Estimates, from a fitted model

For each compound: ML-estimated bulk modulus [GPa]; ML-estimated formation enthalpy [eV atom⁻¹]; ML-estimated shear modulus G [GPa]
Ti₀.₆Zr₀.₄C₀.₉₁ | 230 -1.01 180
Zn₂I₀.₂₃Br₀.₇₇N | 71 -0.61 31
AsIrF₇ (space group P1̄, triclinic) | 23 -1.79 13
Tb₃HfSb₅ | 76 -1.05 41
Cd0.79Be0.21S | 68 -0.84 23
HfMnTlF₇ | 54 -3.26 25
Cd₀.₉Fe₀.₁CoGe | 120 -0.08 51
TlRb(SO₄)₂ (space group P3̄m1, trigonal) | 27 -1.53 16
GaPGe₃ | 71 -0.19 45
Mg₀.₃Fe₀.₇O | 150 -1.95 68
Eu₂TeO₃ | 100 -2.78 40
HfTa2O7 | 170 -3.28 100
CsPr6Eu3TaTe15 | 39 -1.57 20
Eu₀.₉₉H₂Mg₀.₀₁ | 40 -0.69 27
Sr₉Cu₇O₁₅Br₂ (space group P6/mmm, hexagonal) | 90 -2.13 45
CuAgBr₂ | 32 -0.52 8.0